Calculated results with some random noise added

* BAs in F-43m, interstitially diffusing Cr with charge +1, zinc-blende, unpaired electrons: 5: approximate HSE06 migration barrier (in all three dimensions) 1.04 eV